NdAlF6 in R-3, (0001) surface by ML-DFT (r2SCAN) (remark: 4f levels left out) => predicted Eg(surface) 7.16 eV
AtNZr in I4/mmm by ML-r2SCAN+D4 => net spin moment 0.000 Bohr magnetons per atom
GeS₂ in I4̄2d, Hf-for-Ge substitution, in the growth that favours it most by ML-r2SCAN with HSE06 band edges (remark: further charges may be stable) => E_f(q = +2, EF = E_VBM) 1.14 eV
Cu₃Hg₂Pd₂ in Cmmm by ML-DFT (r2SCAN) => imaginary part of the dielectric function at 633 nm 13.8